formula	symmetry	system	functional	remark	result
Pb(001) on LiTaO3(11−20) (lithium niobate structure)	-	-	ML-r²SCAN+rVV10	this method failed a lab check	work of separation 0.37 J/m²
monoclinic AgCu2TaTe2S2	P2, No. 3	-	ML-r2SCAN meta-GGA	-	me* 1.15 m_0
amorphous Ni72Y28 oxynitride with 33% N	-	-	ML-r²SCAN+rVV10	a learned potential made the glass	formation energy per atom -1.61 eV per atom
tetragonal NbRuN(001) surface	P4/nmm, No. 129	-	ML-RPBE	-	OH adsorption energy (RPBE) -0.42 eV
tetragonal Hg2MgZnS4(101) surface	I-42m, No. 121	from the bulk band edges	ML-HSE06 hybrid DFT	-	VBM depth below vacuum 6.74 eV
amorphous 47.5La2O3–22Al2O3–30.5SiO2 (mol%)	-	-	ML-r2SCAN meta-GGA	a learned potential made the glass	formation energy per atom -3.45 eV per atom
a-Si0.8B0.2O1.9/4H-SiC	-	-	ML-r²SCAN with hybrid band edges	a learned potential made the glass; this method failed a lab check	ΔEc (insulator relative to the semiconductor) 3.29 eV
Li2CrO3	Cmc21	-	ML-r²SCAN+U	-	formation energy per atom -2.18 eV per atom
stack with Tb oxide between amorphous SiO2 and amorphous HfO2	-	-	ML-r2SCAN meta-GGA	a learned potential made the glass; this method failed a lab check; the HfO2 is largely crystalline	ΔVt -0.410 V
tetragonal ScAuAl(001) surface	P4/nmm, No. 129	-	ML-r2SCAN meta-GGA	-	E_vac − EF 3.31 eV
PbZr0.75Ti0.25O3–SrHfO3 heterointerface, pseudomorphic on BaTiO3(001)	-	-	an ML model of a dielectric-dependent hybrid + spin-orbit coupling	this method failed a lab check	ΔEc (second layer relative to the first layer) 1.90 eV
orthorhombic MgSi2B12	Cmc21, No. 36	-	ML-r2SCAN meta-GGA	-	hole effective mass 1.08 m_0
Pr2O2Se	P-3m1	-	ML-r2SCAN meta-GGA	-	total (electronic + ionic) dielectric constant 13.9
cubic CaTe(100)/rhombohedral CuAlO2(11-20) heterostructure, lattice match 2	-	-	ML-r²SCAN+rVV10 with HSE06 band edges	-	ΔEv (film relative to the substrate) 1.20 eV
tetragonal TiZn3IrRh2Au2	I-4m2, No. 119	-	ML-r2SCAN meta-GGA	-	predicted band gap 0.00 eV
Cr/ZnS(110) interface	-	-	ML-r2SCAN meta-GGA	-	interface energy 1.71 J/m²